Y2Ca3GeS4 in C2/m, #12; ML-r²SCAN; orientation-averaged linear expansion coefficient α(300 K) 13 ×10⁻⁶ K⁻¹
Sc2Ti6AlV3N12 in P3m1; ML-r²SCAN; orientation-averaged linear expansion coefficient α(300 K) 7 ×10⁻⁶ K⁻¹
Eu3CaSr4F16 in Fmm2, #42; ML-r2SCAN, quasi-harmonic to first order; direction-averaged linear expansion coefficient αL(300 K) computed with the r2SCAN functional 19 ×10⁻⁶ K⁻¹
Sr2MnOS3 in P-1; ML-r2SCAN, quasi-harmonic to first order; direction-averaged linear expansion coefficient αL(300 K) computed with the r2SCAN functional 15 ×10⁻⁶ K⁻¹